compound & space group & case & functional & remark & result \\
\hline
Pnma SrH$_2$(100)/P4$_2$/nmc ZrO$_2$(100) heterointerface & - & - & ML-r2SCAN+rVV10 with HSE06 band edges & - & valence band step from ZrO$_2$ to SrH$_2$ 1.72 eV \\
P6$_4$22 TaSi$_2$(10$\bar{1}$0) deposited on I4/mmm BaO$_2$(001) & - & - & ML-r2SCAN+rVV10 with HSE06 band edges & this method failed a lab check & n-type barrier height 2.13 eV \\
SiO$_2$/HfO$_2$ (amorphous, oxide dipole layer with C/Y = 50/50) & - & - & ML-r²SCAN & a learned potential made the glass; this method failed a lab check; the HfO2 is largely crystalline & ΔV$_T$ -0.421 V \\
Ca3Zn2Ga & P4/mmm & (111) surface & ML-r²SCAN & - & E$_{ads}$(H) from r2SCAN -0.52 eV \\
Mg3ZrIn4 & I4/mmm & (112) surface & ML-r²SCAN & - & surface energy 0.77 J/m2 \\
Cmcm CaPtO$_3$(110)/Fm$\bar{3}$m PbSe(110) heterointerface & - & - & ML-r2SCAN+rVV10 with HSE06 band edges & - & valence band step from PbSe to CaPtO$_3$ -0.89 eV \\
amorphous As20Nb19Se61 & - & - & ML-r2SCAN+rVV10 & a learned potential made the glass & per-atom formation energy -0.40 eV atom⁻¹ \\
amorphous As22S18Te60 & - & - & ML-r2SCAN+D3 & a learned potential made the glass & ΔE$_{form}$ 0.09 eV atom⁻¹ \\
ZnGa$_2$Si$_2$ & R$\bar{3}$m & - & ML-r2SCAN+rVV10 & - & E$_{form}$ 0.14 eV atom⁻¹ \\
C$_{10}$H$_{32}$BaN$_6$O$_{16}$S$_2$ & P$\bar{1}$ & - & ML-r2SCAN+U+rVV10 & - & m$_h$ 17.5 m_e \\
amorphous SiO$_2$–Na$_2$O (71 mol% SiO$_2$, 29 mol% Na$_2$O) & - & - & ML-r2SCAN with HSE06's shift & a learned potential made the glass; this method failed a lab check & estimated Tauc band gap 5.49 eV \\
V$_3$W$_2$Cr$_4$ & P$\bar{3}$m1 & - & ML-r²SCAN & - & estimated band gap E$_g$ 0.00 eV \\
Cu$_6$CdMg & Pmm2 & - & ML-r²SCAN & - & B$_0$ 121 GPa \\
(110)-oriented RbTlCeF$_6$ surface & P4$_2$nm & from the bulk band edges & ML-r²SCAN & - & VBM depth below vacuum 6.85 eV \\
C$_{14}$H$_{12}$Cl$_2$Te$_2$ & C2/c & - & ML-r2SCAN+rVV10 & - & estimated band gap E$_g$ 2.46 eV \\
Hf2ZrC2N & P4/nmm & - & ML-GGA-PBEsol & - & shear modulus G 198 GPa \\